Predictions of a model fitted to DFT for materials that may not exist (not calculations)

formula & symmetry & system & method & remark & result \\
\hline
NaZnBi & P4/nmm & - & ML-r2SCAN+rVV10 & - & estimated band-gap energy 0.00 eV \\
SmRh$_{2}$B$_{2}$C & I4/mmm & - & ML-r²SCAN & - & plasma frequency 4.71 eV \\
trigonal Co$_{2}$AlSi$_{2}$(0001) on top of cubic GaP(100) & - & - & ML-r2SCAN+rVV10 with HSE06 band edges & this method failed a lab check & φ$_{Bn}$ 1.46 eV \\
Fe$_{5}$Cu$_{8}$Ni$_{5}$Pd$_{12}$ & R3 & - & ML-r²SCAN & - & estimated band-gap energy 0.00 eV \\
CuHf$_{3}$ & Pm$\bar{3}$m & Hf_Cu–Cu_Hf double antisite, charge: 0 & ML-r²SCAN & - & formation energy of a close antisite pair 1.22 eV \\
GeAs$_{2}$O$_{5}$ & Pbcn & - & ML-HSE06 & - & estimated band-gap energy 3.47 eV \\
CsHgIrF$_{6}$ & P312 & - & ML-HSE06 & - & estimated band-gap energy 2.07 eV \\
Pt$_{3}$La in contact with amorphous ZrO$_{2}$, with 2 interfacial O atoms per nm² & - & - & ML-r²SCAN & a learned potential made the glass; this method failed a lab check & eWF 4.44 eV \\
Ba$_{3}$Mn$_{3}$Zn$_{3}$BiAs$_{2}$ & C2/m & - & ML-r²SCAN & - & formation energy from the elements -0.62 eV/atom \\
Fr$_{2}$P$_{2}$S$_{6}$ & Immm & S$_\text{P}$ & ML-r2SCAN+rVV10 with HSE06 band edges & further charges may be stable & trap level E$_{t}$ − E$_{v}$ (0/−1) 1.50 eV \\
SrGe$_{2}$O$_{5}$ & P$\bar{1}$ & strontium vacancy diffusion, ion charge: 2, path: the easiest & ML-HSE06 on a learned potential's paths & - & migration energy barrier 3.21 eV \\
a-Ti$_{0.51}$Si$_{0.49}$O$_{2}$ & - & - & ML-r²SCAN & a learned potential made the glass & E$_{form}$ -2.95 eV/atom \\
NaAuI4 & C2/c & - & ML-r2SCAN+rVV10 & - & bulk modulus K 13.7 GPa \\
ZnCrAlO4 & Cmcm & (100) surface, from the bulk band edges & ML-r²SCAN & - & IP 5.84 eV \\
Zn$_{3}$NiSiO$_{6}$ & R$\bar{3}$c & - & ML-r²SCAN & - & formation energy from the elements -1.85 eV/atom \\
AgBiHg$_{2}$F$_{8}$ & I4/mmm & - & ML-r²SCAN & - & formation energy from the elements -1.86 eV/atom \\
Sc$_{3}$Ni$_{4}$Al$_{2}$ & C2/m & - & ML-r²SCAN & - & bulk modulus K 117 GPa \\
BaAc$_{2}$PtO$_{5}$ & P$\bar{1}$ & - & ML-r²SCAN & - & ε$_{s}$ 25.7 \\
NaNbO3/Ba0.5Sr0.5ZrO3 on Sr0.5Pb0.5SnO3(001) & - & - & an ML model of a dielectric-dependent hybrid + spin-orbit coupling & this method failed a lab check & valence band step from the second layer to the first layer 0.63 eV \\
antifluorite Rh$_{2}$P(111) deposited on fcc Co(100) & - & - & ML-r2SCAN+rVV10 & this method failed a lab check & interfacial work of separation 3.49 J m-2 \\
Ba$_{11}$ScTi$_{4}$Al$_{2}$O$_{25}$ & Cm & (010) slab, from the bulk band edges & ML-r²SCAN & - & IP 4.27 eV \\
Na$_{2}$CdSi$_{2}$O$_{6}$ & Pmn2$_{1}$ & - & ML-HSE06 & - & ε$_{s}$ 6.11 \\
Lu2O3 & Ia-3 & Zr on Lu's site, in the growth that favours it most & ML-r2SCAN with HSE06 band edges & further charges may be stable & formation energy with the Fermi level at midgap -1.53 eV \\
a-Y$_{0.36}$Sc$_{0.24}$Si$_{0.25}$Al$_{0.15}$O$_{1.63}$ & - & - & an ML model of a learned potential & - & mass density 3.91 g/cc \\
SbAsS$_{3}$ & P$\bar{1}$ & - & ML-r2SCAN+rVV10 & - & Tr(κ$_{L}$)/3 of the isotopically pure material at 300 K (BTE, r2SCAN functional) 1.22 W/mK \\
Ca$_{2}$Sb$_{2}$O$_{5}$ & Ima2 & calcium vacancy diffusion, ion charge: 2, path: the easiest & ML-r2SCAN on a learned potential's paths & - & migration energy barrier 1.16 eV \\
Zn$_{0.8125}$Cd$_{0.1875}$S$_{0.625}$Se$_{0.375}$/In$_{0.625}$Ga$_{0.375}$As heterojunction, pseudomorphic on In$_{0.125}$Ga$_{0.875}$As(001) & - & - & ML-HSE06 + spin-orbit coupling & this method failed a lab check & valence band step from the second layer to the first layer -1.27 eV \\
InSbS$_{4}$ & I$\bar{4}$ & - & ML-r²SCAN & - & bulk modulus K 14.9 GPa \\
cubic Ir(111) deposited on cubic SrTiO$_{3}$(100) & - & - & ML-r2SCAN+rVV10 & this method failed a lab check & interfacial work of separation 1.77 J m-2 \\
ThGa$_{3}$ & P6$_{3}$/mmc & (0001) slab & ML-r2SCAN+rVV10 & - & workfunction 3.83 eV \\
a-Se$_{0.47}$Te$_{0.29}$Ge$_{0.24}$ & - & - & ML-r2SCAN+D3 & a learned potential made the glass & estimated band gap excluding tail states 1.35 eV \\
Li$_{8}$InGa$_{7}$Te$_{16}$ & P2 & (001) slab & ML-r2SCAN+rVV10 & - & surface formation energy 0.46 J m-2 \\